Output of a DFT surrogate (not calculations)

When amorphous Al82B14Si4 oxynitride with 50% N is calculated with ML-r²SCAN+rVV10 (remark: a learned potential made the glass), the mass density (ρ) is 3.0 g cm⁻³.

When Rh15Y15NaAsO48 (space group No. 1) is calculated with ML-hybrid DFT (HSE06), the estimated bandgap is 2.3 eV.

We ran ML-DFT (r2SCAN) on the Dy-Ho-Ti-Hg compound DyHoTi7Hg7 (space group No. 25) (remark: 4f levels left out) and found that its estimated bandgap is 0.0 eV.

We ran ML-DFT (r2SCAN) on a (010) slab of Al2MgSiC3 (space group No. 31) and found that its E_surf is 1.8 J/m^2.

When Rb2Li2HfO4 (space group C2/m) is calculated with ML-hybrid DFT (HSE06), the estimated bandgap is 5.1 eV.

We ran ML-r²SCAN+rVV10 on Tl(0001) on Mg-ended KMgF3(001) (cubic perovskite structure) (remark: this method failed a lab check) and found that its interface separation energy is 0.3 J/m^2.

We ran ML-r²SCAN+rVV10 with HSE06 band edges on a C2/m HgCdO2(100)/Fm-3m NaCl(100) heterostructure, fit 2 and found that its valence band lineup (HgCdO2 measured from NaCl) is 1.5 eV.

When TaMo5Sn2 (space group P4/mmm) is calculated with ML-DFT (r2SCAN), the bulk modulus B0 is 219 GPa.